Q: What does ML-r2SCAN give for Zn$_{2}$Co$_{7}$Hg$_{6}$Rh$_{21}$Se$_{12}$ (space group Pm, No. 6)?
A: The formation energy is -0.2 eV atom⁻¹.